Machine-learning estimates.

When FeSe(SeH) in Cmc21, No. 36 is calculated with ML-r2SCAN+U+rVV10 (remark: without LO-TO splitting), the top zone-centre optical mode is 2116 cm⁻¹.